ML-r2SCAN+rVV10 gives monolayer BiOBr on Ir(111) an unrelaxed work of adhesion of 0.44 J m-2.

ML-r2SCAN+rVV10 gives the Tl (10-10)–1L ZrS2 interface an unrelaxed work of adhesion of 0.56 J m-2.

ML-r2SCAN+rVV10 predicts that monolayer BiOBr on Al(100) has an unrelaxed work of adhesion of 0.26 J m-2.

ML-r2SCAN+rVV10 gives the ZrN (100)–1L GaTe interface an unrelaxed work of adhesion of 1.00 J m-2.

ML-r2SCAN+rVV10 gives the HfSiS–1L HfSe2 interface an unrelaxed work of adhesion of 0.27 J m-2.

ML-r2SCAN+rVV10 gives the Ni (111)–1L h-BN interface an unrelaxed work of adhesion of 0.79 J m-2.

ML-r2SCAN+rVV10 predicts that the Al (111)–1L SnO interface has an unrelaxed work of adhesion of 0.46 J m-2.

ML-r2SCAN+rVV10 predicts that monolayer GaTe on W(110) has an unrelaxed work of adhesion of 1.35 J m-2.

ML-r2SCAN+rVV10 gives the ZrC (100)–1L MoSi2N4 interface an unrelaxed work of adhesion of 0.39 J m-2.

ML-r2SCAN+rVV10 predicts that the RhTe2–1L MoSSe (Se side down) interface has an unrelaxed work of adhesion of 0.32 J m-2.

ML-r2SCAN+rVV10 gives the Ir (111)–1L ZrS2 interface an unrelaxed work of adhesion of 1.67 J m-2.

ML-r2SCAN+rVV10 gives monolayer phosphorene on Fe(100) an unrelaxed work of adhesion of 4.48 J m-2.

ML-r2SCAN+rVV10 gives monolayer GaTe on NiAl(110) an unrelaxed work of adhesion of 0.54 J m-2.

ML-r2SCAN+rVV10 gives monolayer PtSe2 on As(01-12) an unrelaxed work of adhesion of 0.37 J m-2.

ML-r2SCAN+rVV10 gives monolayer PdS2 on NbC(100) an unrelaxed work of adhesion of 0.99 J m-2.

ML-r2SCAN+rVV10 predicts that the Ni (111)–1L SnS interface has an unrelaxed work of adhesion of 1.68 J m-2.

ML-r2SCAN+rVV10 gives the Os (0001)–1L PtSe2 interface an unrelaxed work of adhesion of 1.75 J m-2.

ML-r2SCAN+rVV10 gives the HfSiS–1L MoSe2 interface an unrelaxed work of adhesion of 0.30 J m-2.

ML-r2SCAN+rVV10 gives monolayer Sb2Te3 on Pb(100) an unrelaxed work of adhesion of 0.40 J m-2.

ML-r2SCAN+rVV10 predicts that monolayer α-In2Se3 (tetrahedral In down) on Mo(111) has an unrelaxed work of adhesion of 4.82 J m-2.

ML-r2SCAN+rVV10 gives the Ir (111)–1L ZrS3 interface an unrelaxed work of adhesion of 2.01 J m-2.

ML-r2SCAN+rVV10 gives the Ru (0001)–1L Bi2Te3 interface an unrelaxed work of adhesion of 1.90 J m-2.

ML-r2SCAN+rVV10 gives the 1T-TaS2–1L α-In2Se3 (tetrahedral In down) interface an unrelaxed work of adhesion of 0.25 J m-2.

ML-r2SCAN+rVV10 gives monolayer ZrS3 on CuZn(110) an unrelaxed work of adhesion of 0.69 J m-2.